Estimated by a model fitted to DFT

monoclinic zirconium dioxide (#14), Nb-Cl pair (Nb_Zr–Cl_i) | estimated HSE06 | Eb for Nb_Zr^+1 + Cl_i^+1 → (Nb_Zr–Cl_i)^+2 (energy cost of separating the pair) -0.08 eV
germanium-I, P-Pd pair (P_Ge–Pd_Ge) | ML-predicted HSE06 (remark: shallow levels aren't counted) | donor level (+1/0) above Ev 0.2 eV
rhombohedral LAO (#167), Sc incorporated on the La sublattice neighboring a vanadium interstitial | ML-predicted HSE06 (remark: shallow levels aren't counted) | acceptor level (0/-1) above Ev 4.98 eV
A-lanthana, Lu-Mn pair (Lu_La–Mn_La) | surrogate HSE06 | Eb for Lu_La^0 + Mn_La^+2 → (Lu_La–Mn_La)^+2 (energy cost of separating the pair) 0.24 eV
diamond-cubic carbon, B_i diffusion, neutral charge state | ML-estimated HSE06 | migration barrier 1.17 eV
wurtzite aluminum nitride (#186), Fe-Ti pair (Fe_Al–Ti_Al) | surrogate HSE06 (remark: shallow levels aren't counted) | donor level (+1/0) above Ev 2.6 eV
SiC (P63mc), Re migration by the interstitial mechanism, 4H, charge +1 | ML-predicted r²SCAN | migration barrier 2.83 eV
theta-aluminum oxide, B-F pair (B_Al–F_i) | ML-HSE06 (remark: shallow levels aren't counted) | donor level (+1/0) above Ev 0.96 eV
alpha-quartz silica (#154), Hf-Li pair (Hf_Si–Li_Si) | ML-HSE06 | Eb for Hf_Si^0 + Li_Si^-2 → (Hf_Si–Li_Si)^-2 (energy cost of separating the pair) 0.77 eV
hafnia (#29), Sn-vacancy pair (Sn_Hf–V_Hf) | ML-predicted HSE06 (remark: shallow levels aren't counted) | double acceptor level (-1/-2) above Ev 1.84 eV
sinoite (disilicon dinitride oxide), O-Be pair (O_N–Be_i) | estimated HSE06 (remark: shallow levels aren't counted) | transition level (+1/-1) above Ev 4.59 eV
HZO (#7), La-C pair (La_Zr–C_i), modeled as an ordered alloy | ML-HSE06 | Eb for La_Zr^-1 + C_i^0 → (La_Zr–C_i)^-1 (energy cost of separating the pair) 0.48 eV
magnesium oxide (#225), Be-C pair (Be_Mg–C_Mg) | surrogate HSE06 | Eb for Be_Mg^0 + C_Mg^+2 → (Be_Mg–C_Mg)^+2 (energy cost of separating the pair) 1.12 eV
diamond cubic silicon (#227), Fe-O pair (Fe_i–O_i) | ML-HSE06 | Eb for Fe_i^+1 + O_i^0 → (Fe_i–O_i)^+1 (energy cost of separating the pair) 0.44 eV
2H-tungsten disulfide, O-Ti pair (O_S–Ti_W) | ML-HSE06 | Eb for neutral defects (energy cost of separating the pair) 0.41 eV
ZnTe (F-43m), C on Te's site next to Ti on Zn's site | surrogate HSE06 | Eb for C_Te^-2 + Ti_Zn^0 → (C_Te–Ti_Zn)^-2 (energy cost of separating the pair) 0.21 eV